amorphous In33H45N22 at 2.060 g/cm³ by ML-r2SCAN+rVV10 (remark: a learned potential made the glass) => energy of formation -0.19 eV per atom